Learned estimates of DFT results

Within ML-r2SCAN, CoMo on top of a-ZrO2 (remark: a learned potential made the glass; this method failed a lab check) is found to have an effective work function of 4.17 eV.
largely disordered LuBe on amorphous Al2O3 with 4.5 O/nm² between them was studied in ML-r2SCAN (remark: a learned potential made the glass; this method failed a lab check), where its effective work function equals 3.20 eV.
Zr3Si on top of a-SiO2 was studied in ML-r2SCAN (remark: a learned potential made the glass; this method failed a lab check), where its effective work function equals 3.70 eV.
Within ML-r2SCAN, crystalline V3NbN4 on amorphous ZrO2 with 2 O/nm² between them (remark: a learned potential made the glass; this method failed a lab check) is found to have an effective work function of 4.29 eV.
Within ML-r2SCAN, Sr3Ba on amorphous Al2O3 (remark: a learned potential made the glass; this method failed a lab check) is found to have an effective work function of 3.27 eV.
Within ML-r2SCAN, Si3Ta on amorphous HfO2 (remark: a learned potential made the glass; this method failed a lab check) is found to have an effective work function of 3.85 eV.
Within ML-r2SCAN, Re3Sn on top of a-Al2O3 (remark: a learned potential made the glass; this method failed a lab check) is found to have an effective work function of 4.52 eV.
Within ML-r2SCAN, Pt3Sn on top of a-ZrO2 (remark: a learned potential made the glass; this method failed a lab check) is found to have an effective work function of 4.78 eV.
largely disordered PtTl on amorphous Al2O3 with 4.5 O/nm² between them was studied in ML-r2SCAN (remark: a learned potential made the glass; this method failed a lab check), where its effective work function equals 5.32 eV.
Nb3Ni on top of a-Al2O3 was studied in ML-r2SCAN (remark: a learned potential made the glass; this method failed a lab check), where its effective work function equals 3.93 eV.
Within ML-r2SCAN, In3W on top of a-SiO2 (remark: a learned potential made the glass; this method failed a lab check) is found to have an effective work function of 4.12 eV.
Within ML-r2SCAN, CoTa on top of a-ZrO2, interfacial oxygen 4.5 nm⁻² (remark: a learned potential made the glass; this method failed a lab check) is found to have an effective work function of 4.12 eV.
Sc3Tl on top of a-Al2O3 was studied in ML-r2SCAN (remark: a learned potential made the glass; this method failed a lab check), where its effective work function equals 3.47 eV.
crystalline Hf3Zr on top of a-Al2O3, interfacial oxygen 2 nm⁻² was studied in ML-r2SCAN (remark: a learned potential made the glass; this method failed a lab check), where its effective work function equals 3.61 eV.
Ti3Tc on amorphous ZrO2 was studied in ML-r2SCAN (remark: a learned potential made the glass; this method failed a lab check), where its effective work function equals 3.77 eV.
Within ML-r2SCAN, LuMn on top of a-ZrO2 (remark: a learned potential made the glass; this method failed a lab check) is found to have an effective work function of 3.57 eV.
Within ML-r2SCAN, PtV on top of a-HfSiO4, interfacial oxygen 4.5 nm⁻² (remark: a learned potential made the glass; this method failed a lab check) is found to have an effective work function of 5.10 eV.
Within ML-r2SCAN, crystalline Ir3Ag on top of a-HfO2, interfacial oxygen 4.5 nm⁻² (remark: a learned potential made the glass; this method failed a lab check) is found to have an effective work function of 5.65 eV.
crystalline TaTiN2 on amorphous SiO2 was studied in ML-r2SCAN (remark: a learned potential made the glass; this method failed a lab check), where its effective work function equals 4.79 eV.
CoIr on top of a-HfSiO4 was studied in ML-r2SCAN (remark: a learned potential made the glass; this method failed a lab check), where its effective work function equals 4.95 eV.
Within ML-r2SCAN, crystalline AlC on top of a-HfO2, interfacial oxygen 4.5 nm⁻² (remark: a learned potential made the glass; this method failed a lab check) is found to have an effective work function of 3.70 eV.
Within ML-r2SCAN, crystalline AlTa on amorphous SiO2 (remark: a learned potential made the glass; this method failed a lab check) is found to have an effective work function of 3.98 eV.
crystalline Ti3ZrC4 on amorphous ZrO2 was studied in ML-r2SCAN (remark: a learned potential made the glass; this method failed a lab check), where its effective work function equals 4.57 eV.
Within ML-r2SCAN, crystalline W3Sc on top of a-HfO2 (remark: a learned potential made the glass; this method failed a lab check) is found to have an effective work function of 3.72 eV.